These calculated values have been blurred a little, so none is exact.

Estimated three-dimensional migration energy for Sb_i migration in cubic SiC (F-43m, cubic, 3C, charge state +3) (remark: r2SCAN's barrier changed by -0.59 eV from the smaller supercell to the larger, so it may not be converged in the cell's size; In r2SCAN a form with the displaced host atom further from the guest, or the host further rearranged, lies up to 0.5 eV below the lowest compact form) (approximate DFT (r2SCAN)): 3.5 eV.
For a system consisting of the interface of CdTe with HgxMg1−xTe (x = 0.5625), (001) orientation, at the in-plane lattice constant of CdTe, the approximate HSE06 + SOC conduction-band offset (Hg0.5625Mg0.4375Te minus CdTe) is about -0.57 eV.
Here the three-dimensional migration energy for vacancy-assisted diffusion of substitutional Re on Pt sites in cubic Pt (Fm-3m, cubic, fcc) is given by approximate DFT (r2SCAN) as about 2.8 eV.
For B_i migration in cubic AlAs (F-43m, cubic, zinc-blende, charge state +1), we find the approximate DFT (r2SCAN) three-dimensional migration energy to be about 0.8 eV.
The short answer is that the approximate hybrid DFT (HSE06) binding energy (energy cost of separating the pair) for E_F at midgap for a defect pair of Hf at the Al position and Sr at the La position in rhombohedral LaAlO3 (R-3c, rhombohedral) is about -0.04 eV.
Modelling the RbH(100) (Fm-3m)/BaHCl(001) (P4/nmm) interface with approximate r2SCAN+rVV10 with HSE06 band edges, one finds that the valence-band offset (RbH minus BaHCl) is 1.02 eV.
This section concerns a defect pair of La at the Zr position and N at the O position in monoclinic ZrO2, whose (0/2-) CTL above the VBM in approximate DFT (r2SCAN) is about 1.27 eV.
The approximate DFT (r2SCAN) functional places the segregation energy per defect for a Σ5(310) grain boundary in molybdenum with one sulfur atom in interstice 1 and another replacing the host atom at the tight site at -2.33 eV.
The approximate DFT (r2SCAN) result for the (2+/+) CTL above the VBM of a defect pair of N at the O position and a vacancy on the O sublattice in bixbyite Y2O3 is about 0.55 eV.
Going by approximate r2SCAN+rVV10 with HSE06 band edges, the valence-band offset (BiI3 minus ZrNBr) for ZrNBr on BiI3 (remark: this method failed a lab check: barrier for holes) should be about -0.08 eV.
Next is a defect pair of Cl at the O position and Sn at the Zn position in wurtzite ZnO, where approximate hybrid DFT (HSE06) puts the binding energy (energy cost of separating the pair) for E_F at the VBM at about -1.55 eV.
